Approximate values: calculated results with some random noise added.

As for Mo0.75W0.25Te2/hafnium disulfide bilayer (remark: unreliable, as it has next to no gap; this method failed a lab check: barrier for holes), the barrier height for holes going from HfS2 to Mo0.75W0.25Te2 with approximate r²SCAN+rVV10 with HSE06 band edges comes out at about -1.40 eV.
The approximate r2SCAN value of the lowest obtained energy ΔE_min at 5.08 Å defect spacing and charge +3, measured from the closest-pair configuration for Al on In's site next to Mo on In's site in bixbyite In2O3 (Ia-3) is about 0.46 eV.
Property: E_seg (relative to bulk In0.5Ga0.5P); system: interfacial P-site As in the In0.5Al0.5P/In0.5Ga0.5P(001) heterostructure (0.78×10¹⁴ per cm²); approximate r2SCAN value: about 0.0 eV.
Checked the approximate r2SCAN energy of the highest-lying transition state in which the impurity atom moves for W migration by the vacancy mechanism in Al (Fm-3m, fcc, on Al's site, paired with a vacancy of Al) and got about 2.40 eV.
The short answer is that the approximate r²SCAN+rVV10 work of separation W_sep for the R-3m bismuth telluride (0001)/F-43m zinc telluride (111)B interface is 0.10 J m-2.
The predicted barrier height for electrons going from YPtSb to Sr4As2O for I4/mmm Sr4As2O(001) deposited on F-43m yttrium platinum antimonide (100), using approximate r²SCAN+rVV10 with HSE06 band edges, is about -0.64 eV.
Here the metastable (2+/+) defect level above the top of the valence band for the complex formed by Cl at the O position and Y at the Zr position in monoclinic zirconium dioxide (P2_1/c) (remark: the host may rearrange around Cl_O–Y_Zr(+2)) is given by approximate HSE06 as 1.3 eV.
For a system consisting of Si diffusing interstitially in ordered zinc-blende As2GaIn (P-4m2, +2 charge state), the approximate HSE06 migration barrier in the (0 0 1) plane is about 1.0 eV.
For a system consisting of the complex formed by P at the Ge position and P at the Si position in zinc-blende GeSi (F-43m, an ordered alloy) (remark: P_Ge–P_Si can rearrange into a lower defect; P_Si(+1) can rearrange into a lower defect), the approximate HSE06 association energy for neutral defects (isolated defects minus complex) is about 0.0 eV.
For reference, the approximate r2SCAN migration barrier ΔEm in all three dimensions (upper limit) for Au diffusing interstitially in α-quartz silica (P3_221, +1 charge state) is 0.9 eV.
The approximate r2SCAN data give the (2+/0) defect level above the top of the valence band for the complex formed by Al at the Y position and N at the O position in cubic yttria as about 1.5 eV.
